Machine-learning estimates, not calculations

## wurtzite ZnO, Li on the Zn site beside substitutional K on the Zn sublattice
ML-predicted HSE06 results
binding energy with pair and constituents neutral: 1.28 eV